Machine-learning estimates, not calculations

Fm-3m ScSe(100) on I41/a SrWO4(001) | ML-estimated r2SCAN+rVV10 (remark: this method failed a lab check: work of separation) | work of separation (WoS): 1.11 J/m^2
PtTe2(0001)/CoAl(100) interface | ML-estimated r2SCAN+rVV10 | work of separation (WoS): 2.62 J/m^2
Ir(111)/InOF(011) interface | ML-estimated r2SCAN+rVV10 (remark: this method failed a lab check: work of separation) | work of separation (WoS): 1.27 J/m^2
V(110)–AlN(10−10) (wurtzite structure) interface | ML-estimated r2SCAN+rVV10 (remark: this method failed its lab check) | interfacial cleavage energy: 3.11 J/m^2